We used a machine-learned model to estimate what the named method would give for every value below; these are not calculations or measurements. Some random noise has been added.

Entry for an interface holding Cl at an areal density of 7.1 nm^-2 between Au(111) and Ta₃N₅(011) (remark: not checked against measurements): ML-predicted r²SCAN relaxed film-substrate work of separation = 0.4 J m⁻².
In the case of β-silicon nitride-structured Si₃N₄(0001) covered first with C at a dose of 8.0e14 cm^-2 and then with Re(0001) (remark: this method failed its lab check), the relaxed separation energy per unit area from ML-predicted r2SCAN+rVV10 is 3.4 J m⁻².
The ML-predicted r²SCAN interfacial work of separation (both surfaces relaxed, impurity retained by the one that binds it more strongly) for Sn(100)/YF₃(010) with B at an areal density of 13.6 nm^-2 between film and substrate (remark: not checked against measurements) is 0.3 J m⁻².
We report the ML-predicted r²SCAN relaxed separation energy per unit area for W-terminated WC(0001) covered first with Si at an areal density of 10.3 nm^-2 and then with RuAl(110) (remark: not checked against measurements) as about 4.1 J m⁻².
In the case of the Ag(111)/OsB₂(210) junction incorporating 1/3 ML of B (remark: not checked against measurements), the work of separation (relaxed, with the impurity staying on whichever surface gives the lower energy) from ML-predicted r²SCAN is 1.5 J m⁻².
Based on ML-predicted r2SCAN+rVV10, the impurity-modified work of separation for the interface between Ta(110) and Nb₂O₅(111) containing 5.0e14 Si atoms per square centimetre (remark: this method failed a lab check: a work of adhesion's change between two substrates) is estimated at about 1.2 J m⁻².
Next is V(110) bonded to Hf-terminated SrHfO₃(101) with N at an areal density of 10.5 nm^-2 in between (remark: this method failed a lab check: a work of adhesion's change between two substrates), where ML-predicted r2SCAN+rVV10 puts the work of separation after relaxation at 1.5 J m⁻².
What does ML-predicted r2SCAN+rVV10 give for the relaxed film-substrate work of separation of a film of Ir(111) on corundum-structured In₂O₃(0001) with Mg at 10.2 atoms per nm² at the interface (remark: this method failed a lab check: a work of adhesion's change between two substrates)? 2.4 J m⁻².
Density functional theory with ML-predicted r²SCAN puts the relaxed interfacial work of separation for a film of Sb(0001) on TiSi(210) with C impurities at 1.0e15 cm⁻² at the interface (remark: not checked against measurements) at about 0.2 J m⁻².
For the work of separation (relaxed, with the impurity staying on whichever surface gives the lower energy) of an interface holding 1.1e15 atoms/cm² of Al between Cu(111) and ZrO2-terminated BaZrO₃(001) (remark: this method failed a lab check: a work of adhesion's change between two substrates), ML-predicted r2SCAN+rVV10 yields 1.45 J m⁻².
The work of adhesion (energy per area to part the interface into relaxed surfaces, leaving the impurity where the energy is lower) for CuPd(110) in contact with VN(001) across an interface containing an amount of O equivalent to 0.25 ML (remark: not checked against measurements), according to ML-predicted r²SCAN, is about 0.4 J m⁻².
The table lists the ML-predicted r2SCAN+rVV10 work of adhesion (energy per area to part the interface into relaxed surfaces, leaving the impurity where the energy is lower) for tetragonal zirconia-structured ZrO₂(101) covered first with H at 1/3 monolayer coverage and then with W(110) (remark: this method failed a lab check: a work of adhesion's change between two substrates) as about 1.4 J m⁻².
The predicted relaxed film-substrate work of separation for Cu(111) in contact with TaN-terminated ε-TaN-structured TaN(112̄1) across an interface containing N at a coverage of 1/3 ML (remark: not checked against measurements), using ML-predicted r²SCAN, is 1.2 J m⁻².
The ML-predicted r2SCAN+rVV10 relaxed work of separation for Y₂O₃(110) covered first with 1.1e15 atoms/cm² of Mn and then with Pd(001) (remark: this method failed a lab check: a work of adhesion's change between two substrates) is 2.3 J m⁻².
The ML-predicted r2SCAN+rVV10 functional places the relaxed interfacial work of separation for Au(001) deposited over 9.7e14 C atoms per square centimetre on ZnF₂(110) (remark: this method failed a lab check: a work of adhesion's change between two substrates) at 0.4 J m⁻².
Using ML-predicted r²SCAN, we find that the work of separation for Ta-terminated Ta₂N(0001) coated with Cu(111), with 4.1e14 Si atoms per square centimetre at the boundary (remark: not checked against measurements) is 2.72 J m⁻².
